compound & space group & system & theory & remark & acceptor level (-1/0) above E$_{v}$ [eV] \\
\hline
zirconium iodide (ZrI$_{2}$) & P2$_{1}$/m & Se$_{I}$ defect & ML-HSE06 & further charges may be stable & 0.5 \\
Y$_{12}$Bi$_{3}$SbO$_{28}$ & C2/m & V$_{Bi}$ defect & ML-r2SCAN with HSE06 band edges & further charges may be stable & 1.8 \\
cesium potassium tantalum telluride (CsK$_{2}$TaTe$_{4}$) & Pnma & N$_{Te}$ defect & ML-r2SCAN+rVV10 with HSE06 band edges & further charges may be stable & 0.6 \\
GaGeP & P3m1 & Ga$_{P}$ defect & ML-r2SCAN with HSE06 band edges & further charges may be stable & 0.2 \\
GeO & R3m & Rh$_{O}$ defect & ML-r2SCAN+rVV10 with HSE06 band edges & further charges may be stable & 0.8 \\
MgWO4 & P2/c & N on O's site & ML-HSE06 & further charges may be stable & 2.2 \\
Ti-Ni-Ga-Bi compound Ti$_{2}$Ni$_{2}$GaBi & I$\bar{4}$2d & C$_{Bi}$ defect & ML-HSE06 & further charges may be stable & 0.2 \\
ZnIn$_{2}$TeS$_{3}$ & P1 & N$_{Te}$ defect & ML-HSE06 & further charges may be stable & 0.7 \\
Cu$_{2}$MgSiSe$_{3}$O & Cm & V$_{Se}$ defect & ML-r2SCAN with HSE06 band edges & further charges may be stable & 1.6 \\
SrY2Si3O10 & P-1 & Li on Sr's site & ML-DD-RSH-CAM & further charges may be stable & 2.6 \\
C20H14N4O4 & P-1 & H vacancy & ML-r2SCAN with HSE06 band edges & further charges may be stable & 2.4 \\
La2Si2O7 & P3 & Eu on La's site & ML-HSE06 & further charges may be stable & 3.6 \\
Sc$_{6}$TeO$_{12}$ & R$\bar{3}$ & Se$_{O}$ defect & ML-HSE06 & further charges may be stable & 4.1 \\
HgZnGe2As4 & I-4 & Fe on Ge's site & ML-r2SCAN with HSE06 band edges & further charges may be stable & 0.1 \\
Pb$_{3}$GeO$_{5}$ & P2$_{1}$ & P$_{O}$ defect & ML-HSE06 & further charges may be stable & 1.6 \\
LaY(BO$_{3}$)$_{2}$ & P1 & V$_{Y}$ defect & ML-r2SCAN with HSE06 band edges & further charges may be stable & 1.4 \\
mercury zinc sulfide (HgZnS$_{2}$) & Pmn2$_{1}$ & Na$_{Zn}$ defect & ML-HSE06 & further charges may be stable & 0.0 \\
Y2ZnTi2S7 & C2/m & S vacancy & ML-HSE06 & further charges may be stable & 1.4 \\
AgGaTeSe & Cc & Ni on Ga's site & ML-HSE06 & further charges may be stable & 0.1 \\
gallium aluminum nitride (GaAl$_{2}$N$_{3}$) & Cc & Fe$_{Ga}$ defect & ML-HSE06 & further charges may be stable & 3.3 \\
Cu2CdSiSe4 & Pmn21 & Li on Cd's site & ML-HSE06 & further charges may be stable & 0.1 \\
yttrium oxide (Y$_{2}$O$_{3}$) & Ia$\bar{3}$ & La$_{Y}$ defect & ML-r²SCAN & further charges may be stable & 5.3 \\
Ca4SiN4 & P21/c & Mn on Si's site & ML-r2SCAN with HSE06 band edges & further charges may be stable & 2.0 \\
ZnSnAsP & I212121 & C on P's site & ML-r2SCAN with HSE06 band edges & further charges may be stable & 0.0 \\
GeSe$_{2}$ & P2$_{1}$/c & F$_{Se}$ defect & ML-r2SCAN+rVV10 with HSE06 band edges & further charges may be stable & 1.3 \\
Cu2MgGeSe4 & I-42m & N on Se's site & ML-r2SCAN+rVV10 with HSE06 band edges & further charges may be stable & 0.2 \\
NaAl$_{10}$Ga$_{3}$Sb$_{12}$P & Cm & V$_{Ga}$ defect & ML-HSE06 & further charges may be stable & 0.2 \\
Ge$_{2}$TeS$_{3}$ & Cm & P$_{Ge}$ defect & ML-r2SCAN+rVV10 with HSE06 band edges & further charges may be stable & 1.4 \\
gallium aluminum antimonide (GaAl$_{5}$Sb$_{6}$) & P31m & Si$_{Sb}$ defect & ML-r2SCAN+rVV10 with HSE06 band edges & further charges may be stable & 0.0 \\
gallium aluminum antimonide (Ga$_{7}$AlSb$_{8}$) & F$\bar{4}$3m & Cr$_{Sb}$ defect & ML-HSE06 & further charges may be stable & 0.2 \\
CuP2Se & Pbca & N on Se's site & ML-r2SCAN+rVV10 with HSE06 band edges & further charges may be stable & 0.5 \\
Al$_{2}$(CN$_{2}$)$_{3}$ & R$\bar{3}$c & Co$_{Al}$ defect & ML-r2SCAN with HSE06 band edges & further charges may be stable & 2.3 \\